Surrogate-model predictions

Task: estimate the surrogate DFT-HSE06 result for the F_O–Nᵢ center in sapphire (aluminum oxide) (remark: shallow levels aren't counted).
Answer: Ec − ε(0/+1) 5.23 eV

Q: What does estimated DFT-HSE06 give for Zr on In's site next to interstitial In in bixbyite In2O3 (Ia-3) (remark: shallow levels aren't counted)?
A: The Ec − ε(+2/+4) is 0.52 eV.

Task: estimate the ML-DFT-HSE06 result for the Ca_Zr–Ta_Si center in zirconium silicate (ZrSiO₄) (I4₁/amd, No. 141) (remark: shallow levels aren't counted).
Answer: Ec − ε(-3/-2) 0.25 eV

Q: What does estimated DFT-HSE06 give for the Al_Ga–Crᵢ center in gallium nitride (GaN) (remark: shallow levels aren't counted)?
A: The Ec − ε(+2/+3) is 2.62 eV.